Surrogate-model predictions

monoclinic HfO2 (P21/c), Hf on O's site next to Y on Hf's site
functional: ML-predicted HSE06 hybrid DFT
complex binding energy ((Hf$_\text{O}$–Y$_\text{Hf}$) (q = +3) formed from Hf$_\text{O}$ (q = +4) + Y$_\text{Hf}$ (q = -1), energy released on pairing): 1.37 eV